Estimated by a model fitted to DFT

At the ML-r²SCAN+rVV10 level, a Sb$_{2}$Te (0001)/Hf$_{3}$Ge$_{2}$ (100) junction shows an interface separation energy of 1.9 J/m2.
At the ML-r²SCAN+rVV10 level, K(110) on N-ended TaN(11−21) (ε-TaN structure) (remark: this method has passed no lab check, and failed one on pairs that react) shows a work of interfacial separation per unit area of 1.3 J/m2.